ML estimates for known or invented materials (not calculations)

[ML-r2SCAN+rVV10 with HSE06 band edges] film of Ru (0001) on KBr (001): n-type Schottky barrier = 2.2 eV
[ML-r2SCAN+rVV10 with HSE06 band edges] film of Rh (001) on Y2SiO5 (001): n-type Schottky barrier = 3.7 eV
[ML-r2SCAN+rVV10 with HSE06 band edges] Pb(111) on ZnO(10−10) (wurtzite structure): n-type Schottky barrier = 0.0 eV
[ML-r2SCAN+rVV10 with HSE06 band edges] film of Pd (001) on CdF2 (111): n-type Schottky barrier = 0.9 eV
[ML-r2SCAN+rVV10 with HSE06 band edges] film of Ni (001) on NaTaO3 (001): n-type Schottky barrier = 0.4 eV
[ML-r2SCAN+rVV10 with HSE06 band edges] film of Co (0001) on BeAl2O4 (100): n-type Schottky barrier = 5.1 eV
[ML-r2SCAN+rVV10 with HSE06 band edges] film of CuAu (101) on AlF3 (10−10): n-type Schottky barrier = 2.8 eV
[ML-r2SCAN+rVV10 with HSE06 band edges] film of Cu3Au (111) on α-cristobalite-type SiO2 (111): n-type Schottky barrier = 4.9 eV
[ML-r2SCAN+rVV10 with HSE06 band edges] film of CoAl (110) on CdF2 (110): n-type Schottky barrier = 0.1 eV
[ML-r2SCAN+rVV10 with HSE06 band edges] film of NiAl (110) on YF3 (001): n-type Schottky barrier = 3.8 eV
[ML-r2SCAN+rVV10 with HSE06 band edges] film of Fe (110) on SrF2 (110): n-type Schottky barrier = 3.2 eV
[ML-r2SCAN+rVV10 with HSE06 band edges] film of TiAl (101) on TeO2 (101): n-type Schottky barrier = 1.6 eV
[ML-r2SCAN+rVV10 with HSE06 band edges] film of K (110) on LiCl (001): n-type Schottky barrier = 1.7 eV
[ML-r2SCAN+rVV10 with HSE06 band edges] film of La (001) on SrO (001): n-type Schottky barrier = 0.6 eV
[ML-r2SCAN+rVV10 with HSE06 band edges] film of CuAu (101) on MgTiO3 (0001): n-type Schottky barrier = 2.5 eV
[ML-r2SCAN+rVV10 with HSE06 band edges] film of Nb (110) on LiNbO3 (11−20): n-type Schottky barrier = 0.8 eV
[ML-r2SCAN+rVV10 with HSE06 band edges] film of Pd (001) on MgF2 (110): n-type Schottky barrier = 3.4 eV
[ML-r2SCAN+rVV10 with HSE06 band edges] film of Sr (111) on MgWO4 (−111): n-type Schottky barrier = 0.4 eV
[ML-r2SCAN+rVV10 with HSE06 band edges] film of Be (0001) on ScPO4 (100): n-type Schottky barrier = 2.2 eV
[ML-r2SCAN+rVV10 with HSE06 band edges] Re(0001) on Pb-ended PbTiO3(100) (tetragonal perovskite structure): n-type Schottky barrier = 0.9 eV
[ML-r2SCAN+rVV10 with HSE06 band edges] film of Bi (0001) on ZrSiO4 (101): n-type Schottky barrier = 3.5 eV
[ML-r2SCAN+rVV10 with HSE06 band edges] CuAu(101) on CaSnO3(001) (orthorhombic perovskite structure): n-type Schottky barrier = 1.1 eV
[ML-r2SCAN+rVV10 with HSE06 band edges] film of Sb (0001) on CeO2 (110): n-type Schottky barrier = 1.6 eV
[ML-r2SCAN+rVV10 with HSE06 band edges] CuZn(110) on MgO(001) (rock salt structure): n-type Schottky barrier = 4.0 eV
[ML-r2SCAN+rVV10 with HSE06 band edges] film of Mo (110) on PbO (001): n-type Schottky barrier = 0.6 eV
[ML-r2SCAN+rVV10 with HSE06 band edges] film of Ni (111) on Na2O (111): n-type Schottky barrier = 2.5 eV
[ML-r2SCAN+rVV10 with HSE06 band edges] CuPd(110) on MgCO3(10−14) (calcite structure): n-type Schottky barrier = 3.0 eV
[ML-r2SCAN+rVV10 with HSE06 band edges] film of CuPd (110) on KCl (001): n-type Schottky barrier = 2.9 eV
[ML-r2SCAN+rVV10 with HSE06 band edges] film of Ir (001) on Hf-terminated SrHfO3 (101): n-type Schottky barrier = 3.1 eV
[ML-r2SCAN+rVV10 with HSE06 band edges] film of Cu (111) on YF3 (010): n-type Schottky barrier = 4.0 eV
[ML-r2SCAN+rVV10 with HSE06 band edges] Sr(111) on La2O3(0001) (A-type sesquioxide structure): n-type Schottky barrier = 0.8 eV
[ML-r2SCAN+rVV10 with HSE06 band edges] film of Pb (001) on LiNbO3 (11−20): n-type Schottky barrier = 0.6 eV